Neural-network predictions for materials that may not exist

InAlP2 (R3m), interstitial P, in the growth that favours it most / ML-r²SCAN+rVV10 with HSE06 band edges (remark: further charges may be stable) / formation energy ΔE_f with the Fermi level at the center of the bandgap: 2.89 eV
SrIn2Ru2 (No. 69) / ML-r²SCAN / Drude plasma frequency: 2.73 eV
(301) Ge4Pt5 surface (No. 139) / ML-RPBE / CO adsorption energy using the revised PBE functional of Hammer, Hansen and Nørskov: -0.82 eV
KZnAlO3 (No. 129) / ML-r²SCAN / E_f: -2.32 eV per atom
ordered W0.5Mo0.5S2 (No. 38), Mo-on-W antisite defect, in the growth that favours it most / ML-r²SCAN+rVV10 with HSE06 band edges (remark: further charges may be stable) / formation energy ΔE_f with the Fermi level at the center of the bandgap: -0.07 eV
ErCuS2 (No. 62), Mg replacing Cu / ML-HSE06 (remark: further charges may be stable; 4f levels left out) / charge-state transition level (0/+) referenced to the VBM: 2.64 eV
SrIr2Sb2 (No. 129) / ML-r²SCAN / Drude plasma frequency: 3.83 eV
hafnium oxide with a NbTi metal gate, interfacial oxygen 7 nm⁻² / ML-r²SCAN (remark: a learned potential made the glass) / work per unit area to separate the interface without relaxation: 3.28 J/m2